single-layer ZrS<sub>3</sub> contacted by Os(10-10); ML-r2SCAN+rVV10; unrelaxed interfacial cleavage energy 4.1 J/m^2
single-layer ZrS<sub>3</sub> contacted by PdTe<sub>2</sub>; ML-r2SCAN+rVV10; unrelaxed interfacial cleavage energy 0.3 J/m^2